Estimated by a model fitted to DFT

monoclinic HfO2 (P21/c), Ti on Hf's site next to W on Hf's site
functional: ML-predicted hybrid DFT (HSE06)
remark: shallow levels aren't counted
(-1/-2) CTL above the VBM: 5.08 eV